## Tl(0001)/MgWO<sub>4</sub>(010) (wolframite type) interface
ML-r2SCAN+rVV10 with HSE06 band edges results
n-type barrier height: 0.62 eV

## Au(001) on Si-ended La2SiO5(010) (X1 oxyorthosilicate structure)
ML-r2SCAN+rVV10 with HSE06 band edges results
n-type barrier height: 3.03 eV

## La(111)/MgCO<sub>3</sub>(10−14) (calcite type) interface
ML-r2SCAN+rVV10 with HSE06 band edges results
n-type barrier height: 1.59 eV

## In(101) on Li3PO4(110) (lithiophosphate structure)
ML-r2SCAN+rVV10 with HSE06 band edges results
n-type barrier height: 4.43 eV

## Os(0001)/SrSnO<sub>3</sub>(001) (orthorhombic perovskite type) interface
ML-r2SCAN+rVV10 with HSE06 band edges results
n-type barrier height: 0.41 eV

## Pd(001)/HfGeO<sub>4</sub>(001) (scheelite type) interface
ML-r2SCAN+rVV10 with HSE06 band edges results
n-type barrier height: 2.32 eV

## Be(0001)/Ta<sub>2</sub>O<sub>5</sub>(110) (B-type pentoxide type) interface
ML-r2SCAN+rVV10 with HSE06 band edges results
n-type barrier height: 1.60 eV

## CuZn(110)/SiC(10−10) (4H structure) interface
ML-r2SCAN+rVV10 with HSE06 band edges results
n-type barrier height: 1.78 eV

## TiN(001)/KBr(110) (rock salt type) interface
ML-r2SCAN+rVV10 with HSE06 band edges results
n-type barrier height: 1.32 eV

## Ir(111)/GaN(10−10) (wurtzite type) interface
ML-r2SCAN+rVV10 with HSE06 band edges results
n-type barrier height: 1.67 eV

## Re(0001)/WO<sub>3</sub>(001) (monoclinic tungsten trioxide type) interface
ML-r2SCAN+rVV10 with HSE06 band edges results
n-type barrier height: 0.21 eV

## Ba(110)/LiYF<sub>4</sub>(101) (scheelite type) interface
ML-r2SCAN+rVV10 with HSE06 band edges results
n-type barrier height: 1.84 eV

## CuZn(110)/LiNbO<sub>3</sub>(11−20) (lithium niobate type) interface
ML-r2SCAN+rVV10 with HSE06 band edges results
n-type barrier height: 0.75 eV

## Re(0001)/La<sub>2</sub>SiO<sub>5</sub>(100) (X1 oxyorthosilicate type) interface
ML-r2SCAN+rVV10 with HSE06 band edges results
n-type barrier height: 2.53 eV

## Ag(001)/LiNbO<sub>3</sub>(11−20) (lithium niobate type) interface
ML-r2SCAN+rVV10 with HSE06 band edges results
n-type barrier height: 0.69 eV

## V(110)/KTaO<sub>3</sub>(110) (cubic perovskite type) interface
ML-r2SCAN+rVV10 with HSE06 band edges results
n-type barrier height: -0.35 eV

## Ni(111)/B<sub>2</sub>O<sub>3</sub>(01−11) (trigonal boria type) interface
ML-r2SCAN+rVV10 with HSE06 band edges results
n-type barrier height: 3.37 eV

## Fe(110)/SrF<sub>2</sub>(111) (fluorite type) interface
ML-r2SCAN+rVV10 with HSE06 band edges results
n-type barrier height: 3.06 eV

## Ga(010)/MgGa<sub>2</sub>O<sub>4</sub>(001) (spinel type) interface
ML-r2SCAN+rVV10 with HSE06 band edges results
n-type barrier height: 1.66 eV

## W(110)/BaO(001) (rock salt type) interface
ML-r2SCAN+rVV10 with HSE06 band edges results
n-type barrier height: 0.45 eV

## Zr(0001) on BaWO4(001) (scheelite structure)
ML-r2SCAN+rVV10 with HSE06 band edges results
n-type barrier height: 1.33 eV

## Pd(111)/TiO<sub>2</sub>(110) (rutile structure) interface
ML-r2SCAN+rVV10 with HSE06 band edges results
n-type barrier height: 0.70 eV

## Os(0001)/NaF(110) (rock salt type) interface
ML-r2SCAN+rVV10 with HSE06 band edges results
n-type barrier height: 3.76 eV

## CoAl(110) on KCl(001) (rock salt structure)
ML-r2SCAN+rVV10 with HSE06 band edges results
n-type barrier height: 3.09 eV

## RuAl(110)/Ta<sub>2</sub>O<sub>5</sub>(100) (B-type pentoxide type) interface
ML-r2SCAN+rVV10 with HSE06 band edges results
n-type barrier height: 1.03 eV

## Ir(001)/LaInO<sub>3</sub>(010) (orthorhombic perovskite type) interface
ML-r2SCAN+rVV10 with HSE06 band edges results
n-type barrier height: 1.97 eV

## Al(111) on Ca-ended CaSnO3(010) (orthorhombic perovskite structure)
ML-r2SCAN+rVV10 with HSE06 band edges results
n-type barrier height: -0.06 eV

## Rh(001)/Ta<sub>2</sub>O<sub>5</sub>(100) (B-type pentoxide type) interface
ML-r2SCAN+rVV10 with HSE06 band edges results
n-type barrier height: 1.36 eV

## Pd(001) on SiC(110) (zinc blende structure)
ML-r2SCAN+rVV10 with HSE06 band edges results
n-type barrier height: 0.94 eV

## Mo(110)/SrF<sub>2</sub>(110) (fluorite type) interface
ML-r2SCAN+rVV10 with HSE06 band edges results
n-type barrier height: 3.02 eV

## Pb(111)/ZnWO<sub>4</sub>(010) (wolframite type) interface
ML-r2SCAN+rVV10 with HSE06 band edges results
n-type barrier height: 0.48 eV

## TiAl(101)/CaF<sub>2</sub>(110) (fluorite type) interface
ML-r2SCAN+rVV10 with HSE06 band edges results
n-type barrier height: 2.95 eV